crystal  space group  system  method  E_f [eV]
Cr2Fe18Ga3  #224  neutral point defect V_Ga, Ga-rich  ML-r2SCAN  2.5
SbTe6Y3  #166  neutral point defect V_Te, Te-rich  ML-r²SCAN+rVV10  2.4
Co2Re  #63  neutral point defect V_Co, Co-rich  ML-r2SCAN  2.0
AsSc4Se3  #139  neutral point defect V_Se, Se-rich  ML-r²SCAN+rVV10  4.2
Cu2TeS  R3m  neutral Te vacancy, Te-rich  ML-r2SCAN  0.8
CO3Zn  #148  neutral point defect V_Zn, Zn-rich  ML-r2SCAN  6.5
Ca4La2As3O2  I4/mmm  neutral O vacancy, O-rich  ML-r2SCAN  6.8
BiCdFS2  #129  neutral point defect V_S, S-rich  ML-r²SCAN+rVV10  1.9
Ir7O24Sr8W  #71  neutral point defect V_O, O-rich  ML-r²SCAN+U  3.4
AlCu2InS3Te  #1  neutral point defect V_Cu, Cu-rich  ML-r2SCAN  0.4
BaF6SrTi  #14  neutral point defect V_F, F-rich  ML-r²SCAN+U  6.3
MgPd2In5  Immm  neutral In vacancy, In-rich  ML-r2SCAN  0.6
Ir3Sc  #194  neutral point defect V_Ir, Ir-rich  ML-r2SCAN  1.3
C4Mg2N2Zr9  #12  neutral point defect V_C, C-rich  ML-r2SCAN  2.6
Ag2CdS2  #14  neutral point defect V_Ag, Ag-rich  ML-r²SCAN+rVV10  0.8
B2N4Ti9  #165  neutral point defect V_N, N-rich  ML-r2SCAN  4.2
MnSiV  #62  neutral point defect Vac_V, V-rich  ML-r2SCAN  2.8
IrZn  #194  neutral point defect V_Ir, Ir-rich  ML-r2SCAN  0.7
ScCu2Sn12Ir2Rh4  Pm  neutral Sn vacancy, Sn-rich  ML-r²SCAN+rVV10  1.7
Cu3NaS4SiSr  #82  neutral point defect V_S, S-rich  ML-r2SCAN  3.0
GeMn  #123  neutral point defect V_Ge, Ge-rich  ML-r2SCAN  0.4
O8SiZr3  #154  neutral point defect V_O, O-rich  ML-r2SCAN  5.9
LiGa6Si  R-3m  neutral Si vacancy, Si-rich  ML-r2SCAN  1.3
ITe  #164  neutral point defect V_I, I-rich  ML-r²SCAN+rVV10  1.2
N8Na3Zr6  #164  neutral point defect V_N, N-rich  ML-r2SCAN  3.5
Cu4HfSe4  #121  neutral point defect V_Se, Se-rich  ML-r2SCAN  3.6
Ba4O9Sb2  #176  neutral point defect V_O, O-rich  ML-r2SCAN  3.5
Hf6NiSi2  #189  neutral point defect V_Hf, Hf-rich  ML-r2SCAN  3.4
AsVO5  Pnma  neutral O vacancy, O-rich  ML-r2SCAN  1.8
As3CaCuY2  #156  neutral point defect V_As, As-rich  ML-r²SCAN+rVV10  3.6
As2BaY2  #139  neutral point defect V_Ba, Ba-rich  ML-r2SCAN  1.9
NbN  P-6m2  neutral Nb vacancy, Nb-rich  ML-r2SCAN  4.4